Estimates for ideal, clean interfaces

ML-estimated r²SCAN+rVV10 run on antifluorite Na2O(110) deposited on palmierite-type Sr3V2O8(01-12) finished: work of separation W_sep = 1.11 J/m^2
ML-estimated r²SCAN+rVV10 run on rock-salt InTe(111) deposited on tetragonal WSi2(101) finished: work of separation W_sep = 1.28 J/m^2
ML-estimated r²SCAN+rVV10 run on fcc Ag(111) deposited on hexagonal Na3As(10-10) (remark: this method failed a lab check: work of separation) finished: work of separation W_sep = 0.7 J/m^2
ML-estimated r²SCAN+rVV10 run on P63/mmc Ta4AlC3(0001) on I-42d ZnCN2(110) (remark: this method failed a lab check: work of separation) finished: work of separation W_sep = 1.54 J/m^2